Estimated by a model fitted to DFT

Compound & Functional & Remark & Work of separation [J m⁻²] \\
\hline
monoclinic Ta2Se3(10-1) on top of tetragonal K2PtCl4(001) & ML-r2SCAN+rVV10 & this method failed a lab check: work of separation & 0.19 \\